# Predictions of a model fitted to DFT for real and hypothetical materials (not simulated directly)

With ML-r²SCAN+rVV10, we obtain for Y2BaS4 in P21/c (at 300 K) a lattice thermal conductivity along the c axis of 1.51 W m⁻¹ K⁻¹. With ML-r²SCAN+rVV10, we obtain for PtS2Br2 in P-1 (at 300 K) a lattice thermal conductivity along the c axis of 2.28 W m⁻¹ K⁻¹. With ML-DFT-r2SCAN, we obtain for Ga4Bi2O9 in P4/n (at 300 K) a lattice thermal conductivity along the c axis of 4.2 W m⁻¹ K⁻¹. Calculations on BaLa2O4 in Ama2 (at 300 K) with ML-DFT-r2SCAN yield a lattice thermal conductivity along the c axis of 1.94 W m⁻¹ K⁻¹. With ML-DFT-r2SCAN, we obtain for Mo31PO48 in R3 (at 300 K) a lattice thermal conductivity along the c axis of 13.3 W m⁻¹ K⁻¹. With ML-r²SCAN+U, we obtain for VRhKF6 in P3m1 (at 300 K) a lattice thermal conductivity along the c axis of 0.97 W m⁻¹ K⁻¹. With ML-DFT-r2SCAN, we obtain for Zn3Cs2S4 in Ibam (at 300 K) a lattice thermal conductivity along the c axis of 1.32 W m⁻¹ K⁻¹. With ML-r²SCAN+rVV10, we obtain for CdGe2I6 in R-3 (at 300 K) a lattice thermal conductivity along the c axis of 0.356 W m⁻¹ K⁻¹.